cesium selenide Cs₂Se₂ (P6̄2m, No. 189) | ML-HSE | ε∞: 3.28
CoAlO2F (Pbca) | ML-r²SCAN | clamped-ion permittivity ε∞ computed with the r2SCAN functional: 3.43
NiCo3O8 (R-3m) | ML-r2SCAN+U and HSE06 | ε∞: 8.3
LiV7Br15Cl7 (C2221) | ML-HSE | ε∞: 4.03
terbium titanium vanadium nitride TbTiVN₄ (P1̄, No. 2) | ML-r²SCAN | clamped-ion permittivity ε∞ computed with the r2SCAN functional: 8.3
rubidium actinium titanium sulfide RbAcTiS₄ (P1̄, No. 2) | ML-r²SCAN | clamped-ion permittivity ε∞ computed with the r2SCAN functional: 4.41
Cu₃NbS₂Se₂ (Cmm2, No. 35) | ML-r2SCAN and r2SCAN+rVV10 | ε∞: 6.60
double perovskite Sr₂CaIrO₆ | ML-HSE | ε∞: 4.80